Machine-learning estimates for real and hypothetical materials

[ML-r²SCAN+rVV10 with HSE06 band edges] hexagonal Ru2B3(10-10)/tetragonal RbAgO(110) interface (remark: this method failed a lab check): electron barrier = 0.99 eV
[ML-DFT (r2SCAN)] HfO2–largely disordered Mg3Nb interface, interfacial oxygen 2 nm⁻² (remark: a learned potential made the glass): unrelaxed work of separation = 2.96 J/m²
[ML-HSE06+SOC] Si/Si0.1875Ge0.6875Sn0.125 heterostructure on a (110) Ge substrate (remark: this method failed a lab check): hole barrier from the first layer into the second = -0.67 eV
[ML-r²SCANh] lithium pertechnetate (LiTcO4) (space group Cmcm, #63): static dielectric constant = 6.20
[ML-r²SCAN+rVV10] amorphous Al0.74Si0.17Ti0.09O1.63 (remark: a learned potential made the glass): Young's modulus = 137 GPa
[ML-DFT (r2SCAN)] NPd2As2 (space group P4/mmm, #123) (remark: without LO-TO splitting): highest zone-center phonon frequency = 848 cm-1
[ML-hybrid DFT (HSE06)] Ru2Si3 (space group Pbcn), Al on Si's site (remark: further charges may be stable): transition level above valence band (0/-1) = 0.00 eV
[ML-DFT (r2SCAN)] amorphous Zn0.83Ga0.09Nb0.08O1.165 (remark: a learned potential made the glass): static dielectric constant = 14.1
[ML-HSE06+SOC] Zn0.625Cd0.375Se/AlAs0.5625Sb0.4375 on AlP0.75Sb0.25(001) (remark: this method failed a lab check): electron barrier from the first layer into the second = 0.40 eV
[ML-DFT (r2SCAN)] Mn3Co2NiAs2 (space group P42/mcm, #132): shear modulus = 66 GPa
[ML-r²SCAN+rVV10 with HSE06 band edges] bcc Ta(110)/trigonal ZrS2(0001) interface (remark: this method failed a lab check): electron barrier = 0.20 eV
[ML-r²SCAN+U] TiMnSn2O7 (space group P3c1, #158), T = 300 K: isotopically pure lattice thermal conductivity = 7.4 W/(m K)
[ML-r²SCAN+rVV10] amorphous As6Te66S28 (remark: a learned potential made the glass): formation energy = 0.11 eV/atom
[ML-RPBE] MnRu5Ga2 (space group I4/mmm, #139), (100)-oriented surface: adsorption energy of C by RPBE = 1.20 eV
[ML-DFT (r2SCAN)] Bi4(GaO3)4(O2) (space group P-1, #2): hole mass = 6.3 m_e
[ML-DFT (r2SCAN)] Na3Mg2Cd2NbS8 (space group P-4, #81), (001)-oriented surface: surface energy = 0.36 J/m2
[ML-DFT (r2SCAN)] Sm2Mn3As4S12 (space group P-1, #2): shear modulus = 22.2 GPa
[ML-hybrid DFT (HSE06)] Zn2OS (space group P-4m2, #115), O-on-Zn antisite defect (O_Zn) (remark: further charges may be stable): transition level above valence band (+1/0) = 0.69 eV
[ML-DFT (r2SCAN)] Sr4CuAg7Ru4N4 (space group Amm2, #38): plasma frequency = 3.60 eV
[ML-DFT (r2SCAN)] V3W4Cr (space group P4/mmm, #123): predicted band gap = 0.00 eV
[ML-r²SCAN+rVV10] NbPdIn2 (space group Fm-3m, #225), (110)-oriented surface: surface energy = 1.23 J/m2
[ML-DFT (r2SCAN)] WTc2Ir5 (space group Amm2), neutral W vacancy, W-rich: formation energy = 3.11 eV
[ML-DFT (r2SCAN)] amorphous Si55B22C16H7 at 2.463 g/cm³ (remark: a learned potential made the glass): static dielectric constant = 18.4
[ML-hybrid DFT (HSE06)] Al2CS (space group P63/mmc): predicted band gap = 2.57 eV